Predictions of a model fitted to DFT for real and hypothetical materials (not first-principles results).

crystal	symmetry	system	theory	remark	result
NaMgScWO6	R3	-	ML-r²SCAN	-	mean lattice thermal conductivity with one isotope of each element at 300 K by the Boltzmann equation in r2SCAN 5.2 W/(m K)
amorphous silicon scandium oxide (Sc/(Si+Sc) = 0.3)	-	-	ML-r²SCAN	a learned potential made the glass	formation energy -3.11 eV/atom
Zr2Ni on c-BN(110)	-	-	ML-r2SCAN with HSE06 band edges	this method failed a lab check	electron barrier 3.19 eV
rhombohedral CdInPSe	R3m, #160	platinum-for-indium substitution	an ML model of the study of a defect (r2SCAN+rVV10, against HSE06's band edges)	further charges may be stable	defect's formation energy in mid-gap, under the growth that favours it 3.39 eV
monoclinic InGaSe₃(010) surface	Cc, #9	-	ML-r²SCAN	-	ionization energy 5.84 eV
4H-SiC–a-Tb₂O₃ interface	-	-	ML-r2SCAN with hybrid band edges	a learned potential made the glass; this method failed a lab check; 4f levels left out	electron barrier -0.34 eV
monoclinic CsY₃O₅(001) surface	P2₁/m, #11	-	ML-r2SCAN+rVV10	-	surface energy 0.51 J/m2
triclinic Si₁₇H₁₆O₂S	P1̄, #2	-	ML-r2SCAN+rVV10	-	mean electron mass 1.77 m_e
rhombohedral Sc₆Zn₃GaCo₆Cu₁₁	R3m, #160	-	ML-r²SCAN	-	plasma frequency 2.85 eV
monoclinic Y₂ZnIn₂	C2/m, #12	-	ML-r²SCAN	-	plasma frequency 2.75 eV
YNiAg	Pnma	neutral Y vacancy, Y-rich	ML-r²SCAN	-	defect formation energy 3.23 eV
Mn5Ru6Si	Immm	(103) surface	ML-r²SCAN	-	work function 4.33 eV
rhombohedral Th₂CSe	R3̄m, #166	-	ML-r²SCAN	-	shear modulus 62 GPa
cubic Tl₂ZnCoF₆	Fm3̄m, #225	-	ML-HSE06	-	estimated band gap 4.61 eV
In3SnSb2Ir4Ru	P4/mmm	(110) surface	ML-r²SCAN	-	surface energy 1.06 J/m2
rhombohedral Sc₃Zn	R3̄m, #166	-	ML-r²SCAN	-	energy of formation -0.15 eV/atom
monoclinic UEr₃S₆	P2₁/m, #11	at T = 300 K	ML-r²SCAN	-	isotopically pure lattice thermal conductivity 3.19 W/(m K)
NiS2	Pnnm	(100) surface, from the bulk band edges	ML-r²SCAN	-	ionization energy 5.43 eV
Na (110) on KBr (110)	-	-	ML-r2SCAN+rVV10 with HSE06 band edges	-	electron barrier 0.94 eV
tetragonal BaPt₂S₃	P4₁2₁2, #92	scandium-for-platinum substitution	ML-HSE06	further charges may be stable	transition level above valence band (0/-1) 1.91 eV
orthorhombic BaY₂SnSe₆	Amm2, #38	-	ML-r2SCAN+rVV10	-	mean lattice thermal conductivity with one isotope of each element at 300 K by the Boltzmann equation in r2SCAN 1.06 W/(m K)
amorphous tungsten silicon oxide (Si/(W+Si) = 0.31)	-	-	ML-r2SCAN+rVV10	a learned potential made the glass	density 4.57 g/cm³
monoclinic ordered In₀.₆Al₀.₄As(301̄) surface	C2, #5	-	ML-r²SCAN	-	surface energy 0.69 J/m2
a-Ge–Te–Se (40 at.% Ge, 43 at.% Te and 17 at.% Se)	-	-	ML-r2SCAN with HSE06's shift	a learned potential made the glass; this method failed a lab check	estimated Tauc gap 0.55 eV